Machine-learning estimates for materials that may not exist (not simulated directly)

[ML-r2SCAN] tetragonal manganese titanium nitride MnTiN2 (space group P4/nmm, No. 129): predicted VBM–CBM gap = 0.00 eV
[ML-r2SCAN+U+rVV10] Na3Cr9SCl25 (space group P21): predicted VBM–CBM gap = 0.42 eV